Output of a DFT surrogate for possibly hypothetical materials:

## AlBa3Ca3Cu3Ge2 (Pmmn, orthorhombic)
ML-r2SCAN+rVV10 results
imaginary part of the dielectric constant due to interband transitions at 1.5 eV: 17.9